# Output of a DFT surrogate for known or invented materials

a-CaO-Al2O3-B2O3 (23.9 mol% Al2O3 and 21 mol% B2O3, balance CaO); ML-r²SCAN (remark: a learned potential made the glass); static dielectric constant: 8.8
amorphous Ca46Al27Si16P11 oxide; ML-r²SCAN (remark: a learned potential made the glass); static dielectric constant: 9.2
a-In0.52Sn0.35Ga0.13O1.675; ML-r²SCAN (remark: a learned potential made the glass); static dielectric constant: 15.2
amorphous Al51Si49 oxynitride with 16% N; ML-r²SCAN (remark: a learned potential made the glass); static dielectric constant: 6.79
amorphous Ga27Sr7Se66; ML-r²SCAN (remark: a learned potential made the glass); static dielectric constant: 11.9
amorphous SiO2/La2O3-doped HfO2 (9.3 mol% SiO2 and 3.6 mol% La2O3); ML-r²SCAN (remark: a learned potential made the glass); static dielectric constant: 17.9
amorphous S42Ge19Se35Te4; ML-r²SCAN (remark: a learned potential made the glass); static dielectric constant: 6.80
amorphous Si53C47 at 2.476 g/cm³; ML-r²SCAN (remark: a learned potential made the glass); static dielectric constant: 13.3
amorphous P2O5-doped Al2O3 (6 mol% P2O5); ML-r²SCAN (remark: a learned potential made the glass); static dielectric constant: 8.0
a-SnO2-GeO2-ZnO-In2O3 (31.7 mol% GeO2, 21.2 mol% ZnO and 5.8 mol% In2O3, balance SnO2); ML-r²SCAN (remark: a learned potential made the glass); static dielectric constant: 12.8
amorphous Si81N19 oxynitride with 47% N; ML-r²SCAN (remark: a learned potential made the glass); static dielectric constant: 6.99
a-Ti0.43Hf0.3Zr0.27O2; ML-r²SCAN (remark: a learned potential made the glass); static dielectric constant: 24.2
a-In0.87Sn0.07Ga0.06O1.535; ML-r²SCAN (remark: a learned potential made the glass); static dielectric constant: 15.9
amorphous Zn64Si29Sn7 oxide; ML-r²SCAN (remark: a learned potential made the glass); static dielectric constant: 9.9
amorphous Al2O3-doped BaO (3.1 mol% Al2O3); ML-r²SCAN (remark: a learned potential made the glass); static dielectric constant: 17.8
amorphous WO3/Ga2O3-doped ZnO (7.3 mol% WO3 and 3.6 mol% Ga2O3); ML-r²SCAN (remark: a learned potential made the glass); static dielectric constant: 13.6
Ag79As15In4Ge2 amorphous alloy; ML-r²SCAN (remark: a learned potential made the glass); static dielectric constant: 20.1
a-Ag58Te28Se7S7; ML-r²SCAN (remark: a learned potential made the glass); static dielectric constant: 23.0
amorphous Ta72Y28 oxide; ML-r²SCAN (remark: a learned potential made the glass); static dielectric constant: 18.7
a-SiO2-Y2O3-WO3 (24.1 mol% WO3 and 14.9 mol% Y2O3, balance SiO2); ML-r²SCAN (remark: a learned potential made the glass); static dielectric constant: 8.0
amorphous Zn47Sb33Si20 oxide; ML-r²SCAN (remark: a learned potential made the glass); static dielectric constant: 11.8
a-Si0.95Hf0.05O2; ML-r²SCAN (remark: a learned potential made the glass); static dielectric constant: 4.09
a-Sb0.1Se0.9; ML-r²SCAN (remark: a learned potential made the glass); static dielectric constant: 11.3
a-S78Se10Ge7Si5; ML-r²SCAN (remark: a learned potential made the glass); static dielectric constant: 5.03